| Crystal | Space group | Theory | Effective mass of electrons [m₀] |
|---|---|---|---|
| C6H6OCl | P21/m | ML-r2SCAN+rVV10 | 3.9 |
| BaZrMoN$_{4}$ | P2$_{1}$/m, monoclinic | ML-r2SCAN meta-GGA | 1.38 |
| RbNiI2Br | Imm2 | ML-r2SCAN+U+rVV10 | 3.2 |
| ZnMn3O(PO4)3 | P21/m | ML-r2SCAN+U | 1.51 |
| NaSbS$_{2}$ | P1, triclinic | ML-r2SCAN+rVV10 | 0.52 |
| C$_{8}$H$_{8}$Br$_{2}$O$_{2}$ | P2$_{1}$/c, monoclinic | ML-r2SCAN+rVV10 | 4.2 |
| Ba$_{2}$TeO$_{5}$ | C2, monoclinic | ML-r2SCAN+rVV10 | 0.60 |
| Rb2LaAcS4 | P2/m | ML-r2SCAN+rVV10 | 0.70 |
| Ba$_{2}$MnTiO$_{6}$ | Fm-3m, cubic | ML-r2SCAN+U | 0.74 |
| Pd(InF$_{4}$)$_{2}$ | Pnma, orthorhombic | ML-r2SCAN+U | 4.8 |
| MnSc2Se4 | C2/m | ML-r2SCAN meta-GGA | 0.76 |
| ordered Hf$_{0.5}$Zr$_{0.5}$GeO$_{4}$ | I-4, tetragonal | ML-r2SCAN meta-GGA | 1.71 |
| BaCu2Ge2O7 | P21 | ML-r2SCAN meta-GGA | 10.8 |
| YSbO$_{4}$ | R3, rhombohedral | ML-r2SCAN+rVV10 | 0.50 |
| C$_{30}$H$_{38}$S$_{12}$ | P3m1, trigonal | ML-r2SCAN+rVV10 | 5.4 |
| KTl2UBr8 | P2/m | ML-r2SCAN+rVV10 | 10.0 |
| NiZn$_{2}$F$_{6}$ | P2$_{1}$/c, monoclinic | ML-r2SCAN meta-GGA | 0.76 |
| Cs2Na2CdAs2 | R-3m | ML-r2SCAN+rVV10 | 0.250 |
| Cs3AsTe3 | C2/c | ML-r2SCAN+rVV10 | 1.30 |
| monoclinic Li2Al2Se3S | C2, #5 | ML-r2SCAN meta-GGA | 0.39 |
| K$_{6}$Sn$_{2}$O$_{7}$ | P2$_{1}$/c, monoclinic | ML-r2SCAN meta-GGA | 0.47 |
| Li2MnHfSe4 | I-4 | ML-r2SCAN+rVV10 | 1.70 |
| Ti$_{4}$W$_{2}$O$_{13}$ | P1, triclinic | ML-r2SCAN+U | 2.9 |
| Li$_{2}$Ni$_{23}$O$_{24}$ | P2/m, monoclinic | ML-r2SCAN meta-GGA | 2.12 |
| Li6C3Cl2 | C2/m | ML-r2SCAN meta-GGA | 0.65 |
| KCa$_{2}$TaTe$_{2}$O$_{11}$ | P-31c, trigonal | ML-r2SCAN meta-GGA | 0.79 |
| BaLa4ZnTe2H2S5 | Cc | ML-r2SCAN meta-GGA | 1.01 |
| Ca3Zn2V3O12 | I41/acd | ML-r2SCAN+U | 13.5 |
| Mn$_{2}$Zn$_{5}$N$_{8}$ | Pmn2$_{1}$, orthorhombic | ML-HSE06 with spin-orbit coupling where it matters, over all directions | 1.08 |
| Sc$_{2}$H$_{18}$C$_{16}$ClO$_{4}$ | P-1, triclinic | ML-r2SCAN+rVV10 | 12.2 |
| NaHgMgF$_{6}$ | C2, monoclinic | ML-r2SCAN meta-GGA | 21.7 |
| Ba$_{3}$Bi$_{8}$Se$_{9}$S$_{15}$ | P4$_{2}$/mbc, tetragonal | ML-HSE06 with spin-orbit coupling where it matters, over all directions | 0.41 |